Rough figures, taken from calculations and perturbed at random

formula	case	theory	remark	association energy for Ba_Hf(+1) + Y_Hf(-1) → Ba_Hf–Y_Hf(0) [eV]
m-HfO2	Y in place of one Hf atom beside substitutional Ba on the Hf sublattice	approximate HSE06	Ba_Hf–Y_Hf(0) has rearranged away from the named sites; the host may rearrange around Ba_Hf–Y_Hf(0); the host may rearrange around Ba_Hf(+1); a lower state of Ba_Hf(+1) may be missing	0.19